Approximate values from a learned model for materials that may not exist

[ML-r²SCAN+rVV10 with HSE06 band edges] SnGeS3 (space group Pnma), N_S (remark: further charges may be stable): transition level above valence band (0/-1) = 0.27 eV